Approximate values from a learned model for materials that may not exist:

ML-r2SCAN+rVV10 run on SrCa₃As₄Rh₂ (P2₁/c) finished: formation energy per atom = -1.1 eV atom⁻¹
ML-r2SCAN with HSE06 band edges run on Ti₃Cu₄/ZnO(0001̄) Schottky contact (remark: this method failed a lab check) finished: n-type barrier height = 0.1 eV
ML-r2SCAN+rVV10 with HSE06 band edges run on hexagonal MoSe₂(0001) on cubic AlAs(111)A finished: Ev(film) - Ev(substrate) = -0.4 eV
ML-r2SCAN meta-GGA run on Pd₄Ni₂In₂Yb₃ (P4mm) finished: elastic shear modulus = 34 GPa
ML-r2SCAN+U run on InCoO₃ (Fm3̄m) finished: electron effective mass = 0.6 m0
ML-r2SCAN meta-GGA run on InRh₅Ca₃ (P3̄m1) (remark: without LO-TO splitting) finished: maximum zone-center phonon frequency (no LO-TO splitting) = 265 1/cm
ML-r2SCAN+D4 run on TiZnCu₂S₄ (I4̄), (1 2 0) surface finished: valence band maximum below the vacuum level = 5.6 eV
ML-HSE06 + spin-orbit coupling run on junction between Al₀.₀₆₂₅Ga₀.₉₃₇₅As₀.₅₆₂₅Sb₀.₄₃₇₅ and In₀.₃₁₂₅Ga₀.₆₈₇₅As₀.₆₈₇₅P₀.₃₁₂₅, coherently strained to (001)-oriented Al₀.₄₃₇₅Ga₀.₅₆₂₅As (remark: this method failed a lab check) finished: Ec(second layer) - Ec(first layer) = -0.3 eV
ML-GGA-PBEsol run on Te₃Pd (P6₃/mmc) finished: intrinsic resistivity at 300 K = 29 micro-ohm cm
ML-r2SCAN+rVV10 run on P-3m1 ZrS2(0001) on F-43m InP(110) (remark: this method failed a lab check) finished: work of separation W_sep = 0.2 J m-2
ML-r2SCAN+rVV10 run on Rh₄Sr₃As₄ (I4̄3m) finished: Drude plasma energy ħΩ_p = 2.2 eV
ML-HSE06 + spin-orbit coupling run on junction between Al₀.₈₁₂₅In₀.₁₈₇₅As and MgS, coherently strained to (001)-oriented In₀.₃₇₅Ga₀.₆₂₅As (remark: this method failed a lab check) finished: Ec(second layer) - Ec(first layer) = 0.2 eV